Surrogate-model predictions

[ML-r2SCAN+rVV10] Ir(111) coating on corundum-type Al2O3(0001) (remark: this method failed a lab check: a work of adhesion's change between two substrates): work of separation = 1.05 J/m²
[ML-r2SCAN+rVV10] hexagonal SrP(10-10) covered by hexagonal NbAu2(10-10) (remark: this method failed a lab check: work of separation): work of separation = 2.44 J/m²
[ML-r2SCAN+rVV10] hexagonal Ti(10-10) covered by trigonal TiSe2(0001): work of separation = 2.62 J/m²
[ML-r2SCAN+rVV10] orthorhombic CaCl2(010) covered by half-Heusler LiZnN(110): work of separation = 0.48 J/m²